Surrogate-model predictions

surrogate r2SCAN+rVV10 gives a layered hexagonal MgMoN₂ (0001)/monoclinic HfS₃ (001) stack a W_sep of 1.7 J m⁻². surrogate r2SCAN+rVV10 gives P63/mmc Mg(0001) on Fd-3m HfMo2(111) a W_sep of 3.5 J m⁻². surrogate r2SCAN+rVV10 predicts that a hexagonal YB₂ (10-11)/cubic CdTe (100) stack (remark: this method failed a lab check: work of separation) has a W_sep of 1.3 J m⁻². surrogate r2SCAN+rVV10 predicts that a cubic CdTe (100)/cubic antiperovskite Na₃OCl (100) stack has a W_sep of 0.9 J m⁻². surrogate r2SCAN+rVV10 predicts that a hexagonal TaB₂ (0001)/D03 Fe₃Si (111) stack has a W_sep of 4.5 J m⁻². surrogate r2SCAN+rVV10 predicts that a cubic Ir (100)/monoclinic Ta₂O₅ (110) stack (remark: this method failed a lab check: work of separation) has a W_sep of 1.4 J m⁻². surrogate r2SCAN+rVV10 gives P-3m1 Sc2C(01-11) on I-42d CuGaSe2(101) (remark: this method failed a lab check: work of separation) a W_sep of 2 J m⁻². surrogate r2SCAN+rVV10 gives a ζ-Fe2N-type W₂C (101)/4H-CdBr₂ (0001) stack (remark: this method failed a lab check: work of separation) a W_sep of 0.7 J m⁻².